Estimates from a network trained on simulations for possibly hypothetical materials (not simulated directly).

compound  method  remark  result
SiAsSbSe glass (atomic ratio Si:As:Sb:Se = 5:3:77:15)  ML-r2SCAN+D3  a learned potential made the glass  estimated bandgap energy with band tails omitted 1.02 eV
Si–Al–La–O glass (19.2 at.% Si, 13 at.% Al, 4 at.% La and 63.8 at.% O)  ML-r2SCAN meta-GGA  a learned potential made the glass  estimated bandgap with tail states 4.29 eV
amorphous S19Ge5Te70Se6  ML-r2SCAN+D3  a learned potential made the glass  estimated bandgap energy with band tails omitted 0.99 eV
amorphous Ge21Te67Se12  ML-HSE06 hybrid DFT  a learned potential made the glass  estimated bandgap energy with band tails omitted 1.36 eV
La–Mg–Si–O glass (26.4 at.% La, 12.6 at.% Mg, 2.9 at.% Si and 58.1 at.% O)  ML-r2SCAN meta-GGA  a learned potential made the glass  estimated bandgap with tail states 3.80 eV
Si–Al–Y–O glass (22.4 at.% Si, 12.1 at.% Al, 1.1 at.% Y and 64.5 at.% O)  ML-r2SCAN meta-GGA  a learned potential made the glass  estimated bandgap with tail states 4.71 eV
amorphous Si39Al36Mg25 oxide  ML-HSE06 hybrid DFT  a learned potential made the glass  estimated bandgap with tail states 5.37 eV
Si–La–O glass (30.8 at.% Si, 3 at.% La and 66.2 at.% O)  ML-r2SCAN meta-GGA  a learned potential made the glass  estimated bandgap with tail states 4.76 eV
amorphous Ga46Se40S14  ML-r2SCAN+D3  a learned potential made the glass  estimated bandgap energy with band tails omitted 2.17 eV
GeAsTe glass (atomic ratio Ge:As:Te = 12:24:64)  ML-r2SCAN+D3  a learned potential made the glass  estimated bandgap energy with band tails omitted 0.99 eV
amorphous Ge10Te90  ML-HSE06 hybrid DFT  a learned potential made the glass  estimated bandgap energy with band tails omitted 1.17 eV
Si–Sc–O–N glass (31 at.% Si, 4.2 at.% Sc, 57.6 at.% O and 7.1 at.% N)  ML-HSE06 hybrid DFT  a learned potential made the glass  estimated bandgap with tail states 4.89 eV
GeSiTe glass (atomic ratio Ge:Si:Te = 28:42:30)  ML-r2SCAN+D3  a learned potential made the glass  estimated bandgap energy with band tails omitted 1.23 eV
Y–Mg–Si–O–N glass (20.9 at.% Y, 15 at.% Mg, 9.5 at.% Si, 32.7 at.% O and 21.8 at.% N)  ML-HSE06 hybrid DFT  a learned potential made the glass  estimated bandgap with tail states 3.52 eV
amorphous Si58Mg42 oxynitride with 32% N  ML-r2SCAN meta-GGA  a learned potential made the glass  estimated bandgap with tail states 3.32 eV
amorphous Se64Sc36 oxide  ML-r2SCAN meta-GGA  a learned potential made the glass  estimated bandgap with tail states 3.34 eV
Si–Al–O–N glass (34.3 at.% Si, 2.6 at.% Al, 44.2 at.% O and 18.9 at.% N)  ML-HSE06 hybrid DFT  a learned potential made the glass  estimated bandgap with tail states 4.82 eV
Si–Al–Ti–O–N glass (22.2 at.% Si, 13.5 at.% Al, 4 at.% Ti, 36.2 at.% O and 24.2 at.% N)  ML-r2SCAN meta-GGA  a learned potential made the glass  estimated bandgap with tail states 2.07 eV
GeAsTeSe glass (atomic ratio Ge:As:Te:Se = 13:6:14:67)  ML-r2SCAN+D3  a learned potential made the glass  estimated bandgap energy with band tails omitted 1.50 eV
amorphous C78Y15Mg7 oxide  ML-r2SCAN meta-GGA  a learned potential made the glass  estimated bandgap with tail states 4.32 eV
Si–La–Ta–O glass (17.9 at.% Si, 16.1 at.% La, 1.8 at.% Ta and 64.3 at.% O)  ML-r2SCAN meta-GGA  a learned potential made the glass  estimated bandgap with tail states 4.47 eV
VSbSeS glass (atomic ratio V:Sb:Se:S = 15:9:22:54)  ML-r2SCAN+D3  a learned potential made the glass  estimated bandgap energy with band tails omitted 1.28 eV
GaGeSiSe glass (atomic ratio Ga:Ge:Si:Se = 6:24:28:42)  ML-r2SCAN+D3  a learned potential made the glass  estimated bandgap energy with band tails omitted 1.55 eV
Al–Ta–Si–Ti–O glass (17.4 at.% Al, 12.3 at.% Ta, 3.1 at.% Si, 1.4 at.% Ti and 65.8 at.% O)  ML-HSE06 hybrid DFT  a learned potential made the glass  estimated bandgap with tail states 4.76 eV